At the ML-r2SCAN+rVV10 level, Mn2Au(001) deposited on NdSe(100) shows a Φ(Mn2Au) − Φ(NdSe) of 1.79 eV.
According to ML-r2SCAN+rVV10, Ta2Se3(10-1) deposited on Hf5Ge3(10-10) has a Φ(Ta2Se3) − Φ(Hf5Ge3) of 0.91 eV.
According to ML-r2SCAN+rVV10, Fm-3m Pt(100) on I41md TaP(001), fit 2 has a Φ(Pt) − Φ(TaP) of 1.30 eV.
At the ML-r2SCAN+rVV10 level, Zr2Si(101) deposited on Sb(0001) shows a Φ(Zr2Si) − Φ(Sb) of -1.00 eV.
According to ML-r2SCAN+rVV10, P63/mmc Hf(10-10) on Fm-3m Rh(100), fit 3 has a Φ(Hf) − Φ(Rh) of -1.16 eV.
At the ML-r2SCAN+rVV10 level, Pm-3m BaMoO3(110) on Fm-3m TaN(100) shows a Φ(BaMoO3) − Φ(TaN) of 0.39 eV.
At the ML-r2SCAN+rVV10 level, Ag(111) deposited on MnIr(110) shows a Φ(Ag) − Φ(MnIr) of -0.32 eV.
According to ML-r2SCAN+rVV10, I41md NbAs(001) on Cmcm FeAl6(100) has a Φ(NbAs) − Φ(FeAl6) of 0.03 eV.